Note: every value here is a machine-learned estimate of the named method's result; none was calculated or measured. Some random noise has been added.

In the case of the O_i defect at the plane of contact between Pd2Ge and Si(111) (remark: an idealized interface), the segregation energy per atom (most stable interface position minus a position inside the semiconductor) from ML-predicted r2SCAN is -0.3 eV.
Applied to the O_i defect at the buried interface of Zr3Cu4Si2-covered Si(110) (remark: an idealized interface), ML-predicted r2SCAN gives the best-site segregation energy (interface minus semiconductor interior) as -0.90 eV.
Estimated interfacial segregation energy (energy at the preferred interface site, taking the semiconductor interior as zero) for Si0.6Ca0.4O1.16N0.29 on SiGe(001) with P substituting for Si at the interface (remark: an idealized interface; a learned potential made the glass) (ML-predicted r2SCAN): -0.5 eV.
The ML-predicted r2SCAN number for the dopant segregation energy (best interface site relative to the semiconductor interior, negative if the interface is preferred) of the Bi-on-Si substitution at the interface between YGa2 (relaxed from COD 1523117) and SiGe(001) (remark: an idealized interface) is -0.4 eV.
Modelling the Co_i defect at the junction of Pt (fcc) and Ge(111) (remark: an idealized interface) with ML-predicted r2SCAN, one finds that the interface segregation energy (lowest-energy interface site minus semiconductor bulk site) is about -2.1 eV.
For reference, the ML-predicted r2SCAN minimum segregation energy (interface minus semiconductor interior, at the most favourable site) for Se substituting for Si at the Ca/Si(110) interface (remark: an idealized interface) is -2.2 eV.
Q: What is the ML-predicted r2SCAN segregation energy (negative when the best interface site is more stable than a site inside the semiconductor) for an interface between BaGe6 (relaxed from COD 4341768) and Si(110) containing a single Co interstitial (remark: an idealized interface)? A: -1.4 eV.
Estimated interfacial segregation energy (energy at the preferred interface site, taking the semiconductor interior as zero) for an interface between Cd (hcp) and Si(111) containing an extra Pd atom between lattice sites (remark: an idealized interface) (ML-predicted r2SCAN): -1.7 eV.
Within the ML-predicted r2SCAN approximation, the segregation energy per atom (most stable interface position minus a position inside the semiconductor) for Sb substituting for Si at the interface of ZrPt3 on Si(111) (remark: an idealized interface) takes the value -1.2 eV.
Next is B at a site normally held by Si at the interface that SiGe(110) forms with ErAu (relaxed from COD 1510124) (remark: an idealized interface), where ML-predicted r2SCAN puts the segregation energy per atom (most stable interface position minus a position inside the semiconductor) at -0.6 eV.
Method: ML-predicted r2SCAN; property: solute segregation energy (energy with the dopant at its preferred interface site less that with it in the semiconductor); structure: a single Mn interstitial in the interfacial region of Zr5Ge3/SiGe(001) (remark: an idealized interface); value: -2.50 eV.
Note that the ML-predicted r2SCAN best-site segregation energy for the S_Si substitutional defect located at the Si(001)/Hf (hcp) boundary (remark: an idealized interface) is about -3.43 eV.
When the ZrGe/Ge(001) interface with the O interstitial (remark: an idealized interface) is treated with ML-predicted r2SCAN, the segregation energy per atom (most stable interface position minus a position inside the semiconductor) is -2.4 eV.
Here the solute segregation energy (energy with the dopant at its preferred interface site less that with it in the semiconductor) for the HfN/Si(001) interface with the Al-on-Si substitution (remark: an idealized interface) is given by ML-predicted r2SCAN as -1.6 eV.
[ML-predicted r2SCAN] The segregation energy (dopant energy at the best interface site minus that inside the semiconductor) for the C-on-Ge substitution sitting between the Lu3Si5 (AlB2 type with ordered vacancies) film and the Ge(111) surface (remark: an idealized interface) is -2.14 eV.
